Surrogate-model predictions for known or invented materials (not first-principles results).

ML-r2SCAN+rVV10 run on Li2Si3As2H12C3O14 (space group Pm) finished: isochoric specific heat at 298 K = 0.865 J/(g K)
ML-r2SCAN+U run on MgSn(ScO3)2 (space group R-3) finished: isochoric specific heat at 298 K = 0.574 J/(g K)